# Predictions of a model fitted to DFT

Q: What does ML-r2SCAN+rVV10 with HSE06 band edges give for Cu(001) on BaWO4(001) (scheelite structure)?
A: The barrier height Φ_Bn is 1.86 eV.

Q: What does ML-r2SCAN+rVV10 with HSE06 band edges give for a Cr (110) coating on Zr-terminated SrZrO3 (101) (orthorhombic perovskite structure)?
A: The barrier height Φ_Bn is 1.47 eV.